Learned estimates of DFT results for materials that may not exist (not first-principles results).

KInSn2Te3 (No. 166) / ML-r2SCAN / lowest plasmon energy 12.5 eV
BiPbP (No. 2) / ML-r²SCAN+rVV10 / lowest plasmon energy 14.6 eV
ZrCrCu4 (F-43m) / ML-r2SCAN / lowest plasmon energy 11.0 eV
La2Se5 (No. 63) / ML-r²SCAN+rVV10 / lowest plasmon energy 6.5 eV
Zr6Zn5Al (No. 71) / ML-r2SCAN / lowest plasmon energy 15.4 eV
Y5Ga4 (C2/m) / ML-r2SCAN / lowest plasmon energy 13.4 eV
Ca2Rh3Ir2B4 (No. 69) / ML-r2SCAN / lowest plasmon energy 16.0 eV
Mn7CuPt3Rh3Au4 (No. 59) / ML-r2SCAN / lowest plasmon energy 15.2 eV
CaRh2Sb2 (No. 129) / ML-r2SCAN / lowest plasmon energy 15.5 eV
PdLuZrCu (No. 99) / ML-r2SCAN / lowest plasmon energy 12.8 eV
Nb3TiAu4 (No. 99) / ML-r2SCAN / lowest plasmon energy 12.3 eV
Al7Zn16Si8Sb (P21212) / ML-r2SCAN / lowest plasmon energy 15.1 eV